ML estimates for materials that may not exist (not first-principles results):

According to ML-HSE06, carbon at the arsenic position in tetragonal ordered BeSn0.5Si0.5As2 in No. 82 (remark: further charges may be stable) has a trap level Et − Ev (-/0) of 0.04 eV.
According to ML-r2SCAN+rVV10 with HSE06 band edges, indium at the iodine position in monoclinic ReI3 in No. 11 (remark: further charges may be stable) has a trap level Et − Ev (-/0) of 1.08 eV.
According to ML-DD-RSH-CAM, O vacancy in Ba3ZrSi2O9 in P21/c (remark: further charges may be stable) has a trap level Et − Ev (-/0) of 7.03 eV.
According to ML-PBE0, neodymium at the calcium position in cubic CaF2 in No. 225 (remark: further charges may be stable; 4f levels left out) has a trap level Et − Ev (-/0) of 9.09 eV.
According to ML-HSE06, Si vacancy in ZnGa2SiAs4 in I-42m (remark: further charges may be stable) has a trap level Et − Ev (-/0) of 0.98 eV.
At the ML-r2SCAN with HSE06 band edges level, N on O's site in Y3BiO3 in C2/m (remark: further charges may be stable) shows a trap level Et − Ev (-/0) of 0.00 eV.
According to ML-HSE06, N on O's site in Dy2O3 in Ia-3 (remark: further charges may be stable; 4f levels left out) has a trap level Et − Ev (-/0) of 2.39 eV.
According to ML-HSE06, chromium at the tin position in tetragonal Ag2BeSnSe4 in No. 82 (remark: further charges may be stable) has a trap level Et − Ev (-/0) of 0.75 eV.
At the ML-HSE06 level, an interstitial hydrogen atom in orthorhombic ordered W0.5Mo0.5S2 in No. 38 (remark: further charges may be stable) shows a trap level Et − Ev (-/0) of 1.29 eV.
According to ML-r2SCAN with HSE06 band edges, manganese at the niobium position in monoclinic Nb2Rh2GaBi in No. 12 (remark: further charges may be stable) has a trap level Et − Ev (-/0) of 0.37 eV.
According to ML-r2SCAN with HSE06 band edges, Se on P's site in CdGeP2 in I-42d (remark: further charges may be stable) has a trap level Et − Ev (-/0) of 1.45 eV.
At the ML-r2SCAN+rVV10 with HSE06 band edges level, a germanium vacancy in triclinic Ge8O7S in No. 2 (remark: further charges may be stable) shows a trap level Et − Ev (-/0) of 0.16 eV.